Estimates, from a fitted model

Columns: ML-estimated band gap [eV]; ML-estimated Debye temperature [K]; ML-estimated enthalpy of formation from the elements [eV/atom]; ML-estimated thermal conductivity [W/(m K)]
Zr0.8Ca0.2O2 | 5.21 566 -3.72 2.84
Sb2.7P0.3IO4 | 2.66 204 -1.36 1.22
TaAg3Se4 (space group P-43m, No. 215) | 2.29 141 -0.45 1.04
K0.75Rb0.25AuI4O12 | 2.64 204 -0.47 1.05
K2CdFe4Te8 | 0.38 162 -0.44 1.28
Cd2Ag8SnTe6Se10 | 0.74 155 -0.20 0.303
Sn0.97Sb0.03O2 | 3.88 544 -1.98 61
SmGd0.04Sc0.96O3 | 5.61 510 -3.91 2.50